Estimated by a model fitted to DFT

formula & symmetry & system & method & migration barrier [eV] \\
\hline
monoclinic zirconium dioxide & - & Na(i) migration, charge state +1 & estimated r²SCAN & 2.36 \\
diamond-cubic carbon & - & Mg(i) migration, charge state 0 & estimated r²SCAN & 2.36 \\
rhombohedral LAO & - & Mo(i) migration, charge state +2 & ML-r²SCAN & 1.6 \\
zinc-blende gallium phosphide & - & Br(i) migration, charge state -1 & ML-r²SCAN & 1.04 \\
SiC & F-43m & Fe migration by the vacancy mechanism, 3C, on C's site, paired with a vacancy of C, charge +3 & ML-predicted HSE06 & 6.27 \\
corundum aluminum oxide & - & migration of the Ni(Al)–V(Al) pair, charge state -2 & ML-predicted r²SCAN & 2.54 \\
bixbyite yttria & - & N(i) migration, charge state -1 & ML-estimated r²SCAN & 1.44 \\
bcc niobium & - & migration of the Ga(Nb)–V(Nb) pair & ML-estimated r²SCAN & 0.99 \\
α-quartz germania & - & N(i) migration, charge state +1 & estimated r²SCAN & 1.45 \\
monoclinic hafnia & - & migration of the Te(O)–V(O) pair, charge state 0 & ML-predicted HSE06 & 3.53 \\
Sc2O3 & Ia-3 & Zr migration by the interstitial mechanism, bixbyite, charge +4 & surrogate HSE06 & 2.38 \\
wurtzite beryllium oxide & - & Hf(i) migration, charge state +4 & ML-predicted HSE06 & 2.85 \\
zinc-blende cadmium telluride & - & Au(i) migration, charge state -1 & estimated r²SCAN & 0.76 \\
ZnSe & F-43m & Be migration by the interstitial mechanism, zinc-blende, charge +2 & ML-predicted r²SCAN & 0.61 \\
zinc-blende indium phosphide & - & Pt(i) migration, charge state +2 & ML-r²SCAN & 0.99 \\
SnO & P4/nmm & Sb migration by the interstitial mechanism, tetragonal, charge +1 & ML-estimated HSE06 & 0.79 \\